Machine-learning estimates, not calculations

ML-estimated r2SCAN+rVV10 predicts that the Cu3Al(001)/BaCO3(001) interface (remark: this method failed a lab check: work of separation) has a W_sep of 0.51 J m⁻².

ML-estimated r2SCAN+rVV10 gives the Pt2Si(101)/PrMg2(111) interface a W_sep of 3.18 J m⁻².

ML-estimated r2SCAN+rVV10 gives MgGa2O4(001) covered by Pb(111) (remark: this method failed a lab check: a work of adhesion's change between two substrates) a W_sep of 0.41 J m⁻².

ML-estimated r2SCAN+rVV10 predicts that the RuAs2(001)/6H SiC(0001)B interface has a W_sep of 3.43 J m⁻².